# ML estimates for real and hypothetical materials

ML-DFT (r2SCAN) run on Y₂Cu₂Al₃ (space group #12) finished: optical dielectric constant (real part, 633 nm) = -3.6